A machine-learned model estimated all of the following values to approximate the stated functional; they are not calculations or measurements. Some random noise has been added.

For the 1NN complex of the V_Zn defect with Co substituting for Zn in crystalline InGaZnO4, with Ga and Zn ordered in rows (remark: all defects neutral), the ML-predicted HSE06 defect-pair binding energy is 2.95 eV.
We consider Cu at an interstitial site held at a vacant site bordered by three Te in substitutional positions in Si (Fd-3m), for which the ML-predicted HSE06 interstitial trapping energy (energy before capture minus energy after, neutral charge states throughout) is about 1.9 eV.
Question: For substitutional In on the Si site in the first coordination shell of the C_i defect in silicon, what is the pair binding energy (neutral charge states, negative if unbound) in ML-predicted HSE06? Answer: about 1.5 eV.
In ML-predicted r2SCAN, the relaxed work of separation (impurity left on the energetically preferred surface) associated with Cu(111) in contact with Al2O3(11-20) (corundum structure) across an interface containing H impurities at 1.3e15 cm⁻² (remark: not checked against measurements) is 0.4 J/m2.
For the pair stabilization energy (energy saved by combining two neutral defects into a neutral complex) of the nearest-neighbour configuration of an interstitial Mn atom and one In atom in place of a host Ge atom in Ge (Fd-3m), ML-predicted HSE06 yields 1.5 eV.
If you need the binding energy (energy released when two neutral defects form a neutral pair) for monolayer MoTe2 with an extra Cr atom on the monolayer sitting right next to As at a site normally held by Te, ML-predicted HSE06 gives about 1.5 eV.
For B-ended aluminium diboride-type TiB2(0001) covered first with 9.0 B atoms per square nanometre and then with Ag(111) (remark: not checked against measurements), the interfacial work of separation (both surfaces relaxed, impurity retained by the one that binds it more strongly) at the ML-predicted r2SCAN level of theory is 1.49 J/m².
Here the interface segregation energy for Si on a host lattice site in the interfacial region of Tl (hcp)/Ge(111) (remark: an idealized interface) is given by ML-predicted r2SCAN as 0.0 eV.
